Ca2MgN2 (Ibam, no. 72) | ML-r2SCAN shifted to the HSE06 gap | refractive index at long wavelengths: 2.26
Pb3S2Br3F7 (Pnma, no. 62) | ML-r2SCAN+rVV10 shifted to the HSE06 gap | refractive index at long wavelengths: 2.04